Estimated by a model fitted to DFT

surrogate r2SCAN+rVV10 run on antimony(0001) in contact with TaN-terminated ε-Fe2N-structured ditantalum nitride (112̄1) (remark: this method has passed no lab check, and failed one on pairs that react) finished: work of separation = 1.77 J/m²
surrogate r2SCAN+rVV10 run on bcc lithium(111) on half-Heusler VFeSb(100) (remark: this method failed a lab check: work of separation) finished: work of separation = 1.93 J/m²
surrogate r2SCAN+rVV10 run on silver(111) in contact with bismite-structured bismuth oxide (1̄01) (remark: this method failed a lab check: a work of adhesion's change between two substrates) finished: work of separation = 0.76 J/m²
surrogate r2SCAN+rVV10 run on P6/mmm TaB2(10-12) on I41/amd YPO4(110) (remark: this method failed a lab check: work of separation) finished: work of separation = 1.1 J/m²
surrogate r2SCAN+rVV10 run on tetragonal cadmium silicon arsenide (101) on δ-ZnCl₂(010) finished: work of separation = 0.5 J/m²
surrogate r2SCAN+rVV10 run on orthorhombic V₃B₄(110) on hexagonal LaGa₂(101̄2) finished: work of separation = 2.54 J/m²
surrogate r2SCAN+rVV10 run on cubic MgAu(100) on cubic silicon(110) (remark: this method failed a lab check: work of separation) finished: work of separation = 2.22 J/m²
surrogate r2SCAN+rVV10 run on hexagonal magnesium diboride (101̄1) on hexagonal cobalt(101̄1) finished: work of separation = 3.52 J/m²
surrogate r2SCAN+rVV10 run on Fm-3m Cu(100) on Pm-3n Nb3Au(111) finished: work of separation = 3.47 J/m²
surrogate r2SCAN+rVV10 run on hexagonal titanium monoselenide (101̄0) on orthorhombic titanium monosilicide (210) finished: work of separation = 1.47 J/m²
surrogate r2SCAN+rVV10 run on hexagonal zirconium diboride (0001) on hexagonal tungsten diselenide (0001) (remark: this method failed a lab check: work of separation) finished: work of separation = 2.06 J/m²
surrogate r2SCAN+rVV10 run on Tl(0001) on VC(001) (rock salt structure) (remark: this method has passed no lab check, and failed one on pairs that react) finished: work of separation = 1.04 J/m²
surrogate r2SCAN+rVV10 run on P63/mmc AlTi4N3(0001) on I4/mcm TiSb2(110) finished: work of separation = 3.38 J/m²
surrogate r2SCAN+rVV10 run on tetragonal Ca₄As₂O(101) on rhombohedral RbLuS₂(0001) finished: work of separation = 0.56 J/m²
surrogate r2SCAN+rVV10 run on hexagonal rhenium(101̄0) on tetragonal cadmium tin arsenide (110) (remark: this method failed a lab check: work of separation) finished: work of separation = 2.67 J/m²
surrogate r2SCAN+rVV10 run on cubic yttrium dititanate (100) on tetragonal rubidium tetrafluoroaluminate (001) finished: work of separation = 0.34 J/m²
surrogate r2SCAN+rVV10 run on hexagonal molybdenum monocarbide (101̄0) on cubic aluminum phosphide (110) (remark: this method failed a lab check: work of separation) finished: work of separation = 2.18 J/m²
surrogate r2SCAN+rVV10 run on tetragonal zirconium monosulfide (001) on bcc chromium(100) finished: work of separation = 1.49 J/m²
surrogate r2SCAN+rVV10 run on bcc niobium(111) on D03 LaMg₃(111) finished: work of separation = 2.81 J/m²
surrogate r2SCAN+rVV10 run on fluorite-type PtIn₂(111) on orthorhombic ZrPtGe(001) finished: work of separation = 2.2 J/m²
surrogate r2SCAN+rVV10 run on β-Mo₂N(100) on rhombohedral bismuth telluride (0001) (remark: this method failed a lab check: work of separation) finished: work of separation = 1.32 J/m²
surrogate r2SCAN+rVV10 run on trirutile magnesium bismuthate (110) on CaFe2O4-type strontium yttrium oxide (001) finished: work of separation = 1.75 J/m²
surrogate r2SCAN+rVV10 run on tantalum(110) in contact with molybdite-structured molybdenum trioxide (100) (remark: this method failed a lab check: a work of adhesion's change between two substrates) finished: work of separation = 3.43 J/m²
surrogate r2SCAN+rVV10 run on P63/mmc Re(0001) on R-3m Sr3V2O8(0001) (remark: this method failed a lab check: work of separation) finished: work of separation = 0.95 J/m²